At the ML-r2SCAN level, Ag$_5$Au$_4$ (I4/mmm) shows an intensity reflection coefficient at 450 nm of 53.3 %.
At the ML-r2SCAN level, LiZnGaBr$_6$ (P$\bar{3}$1c) shows a density of states effective mass for electrons of 0.69 m_e.
According to ML-r2SCAN, SrPt(AsO$_4$)$_2$ (C2/c) has an energy offset of the second conduction band from the first of 0.15 eV.
At the ML-r2SCAN level, Th3Rh2Ga2 (Immm) shows a ρ$_{calc}$ of 10.6 g/cm³.
According to ML-r2SCAN, HfSi$_4$Ni$_3$Ir$_3$ (R3) has an ε″ (interband, 5 eV) of 11.0.
According to ML-HSE06 + spin-orbit coupling, the junction between ZnS$_{0.25}$Se$_{0.125}$Te$_{0.625}$ and Ga$_{0.625}$In$_{0.375}$As, pseudomorphic on GaAs(001) has an estimated bandgap of In$_{0.375}$Ga$_{0.625}$As of 0.81 eV.
At the ML-r²SCAN shifted to the HSE06 gap level, Ba$_3$Hf$_2$ZrO$_9$ (P$\bar{3}$m1) shows a threshold energy for direct absorption of 10 per micrometer of 5.82 eV.
According to ML-r2SCAN, KBa2Ga2F11 (I4/mmm) has a zero-point energy of 45.0 meV atom⁻¹.
According to ML-r2SCAN, SrSn$_2$GaSi (P4/nmm) has an intensity reflection coefficient at 633 nm of 57.8 %.
At the ML-r2SCAN level, ZrNb2Co4Mo4C2N7 (I4mm) shows an atomization energy per atom of 6.05 eV atom⁻¹.
At the ML-r2SCAN level, WMoC (P31m) shows a volume of 12.3 Å³/atom.
At the ML-r2SCAN level, K$_2$CoO$_2$ (Pbcn) shows an estimated change in band gap per unit volumetric strain of -3.05 eV.
At the ML-r2SCAN level, Si2InGe (P-6m2) shows a 44 component of the elastic stiffness tensor in Voigt notation of 31.5 GPa.
At the ML-r2SCAN level, Mg$_6$Zn$_2$Cu$_3$Si$_{10}$Ge$_4$ (P4mm) shows a mean ε2 over 800–2500 nm (interband only, no Drude term) of 28.1.
At the ML-r2SCAN level, GeRu$_2$O$_5$ (I4$_1$/amd) shows a small-sphere absorption in water over the 700–1350 nm range of 10.5 μm²/μm³.
At the ML-r2SCAN level, Sr$_2$Ag$_2$Ga (Immm) shows a fraction of daylight transmitted by a 10-nm-thick film of 39.2 %.